Task: estimate the ML-r2SCAN meta-GGA result for Sc6PdSb2 (#189).
Answer: Drude plasma frequency 2.19 eV

Q: What does ML-r2SCAN meta-GGA give for BaPdCuGa (R3m)?
A: The Drude plasma frequency is 5.15 eV.

Q: What does ML-r2SCAN meta-GGA give for ZrSc2Ti5Al20Zn10 (Cmcm)?
A: The Drude plasma frequency is 2.77 eV.

Task: estimate the ML-r2SCAN meta-GGA result for YNiB4 (I4/mmm).
Answer: Drude plasma frequency 2.63 eV